Predictions of a model fitted to DFT (not first-principles results)

crystal  symmetry  system  functional  migration barrier [eV]
Na2SiS3  P21/c  Na migration by the vacancy mechanism, charge: 1, path: the easiest  ML-HSE06 on a learned potential's paths  0.31
orthorhombic Ca2PO3N  Pnma  Ca_i diffusion, ion charge: 1, path: the easiest  ML-r2SCAN on a learned potential's paths  0.61
trigonal NbMn3Hf2B9  P-3m1  B_i diffusion, path: the easiest  ML-r2SCAN on a learned potential's paths  1.32
cubic Ta2Mg2O7  Fd-3m  magnesium vacancy (Va_Mg) diffusion, ion charge: 2, path: the easiest  ML-HSE06 on a learned potential's paths  1.57
Ga3Ni8Cu  R-3m  Ni migration by the interstitial mechanism, path: the easiest  ML-r2SCAN on a learned potential's paths  0.37
AlSi2P  R3m  Al migration by the interstitial mechanism, charge: 2, path: the easiest  ML-HSE06 on a learned potential's paths  0.81
rhombohedral CdPoO3  R-3  Po_i diffusion, ion charge: 2, path: the easiest  ML-r2SCAN on a learned potential's paths  0.82
Y2Zr2O7  Fd-3m  O migration by the interstitial mechanism, charge: -2, path: the easiest  ML-HSE06 on a learned potential's paths  1.64
hexagonal ZrB2  P6/mmm  B_i diffusion, path: the easiest  ML-r2SCAN on a learned potential's paths  0.52
rhombohedral MnV3C2  R-3m  vanadium vacancy (Va_V) diffusion, path: the easiest  ML-r2SCAN on a learned potential's paths  2.83
Ba2Bi2O7  Imma  Ba migration by the vacancy mechanism, charge: 2, path: the easiest  ML-r2SCAN on a learned potential's paths  1.64
orthorhombic CaGe4Se5  Immm  calcium vacancy (Va_Ca) diffusion, ion charge: 2, path: the easiest  ML-r2SCAN+rVV10 on a learned potential's paths  1.16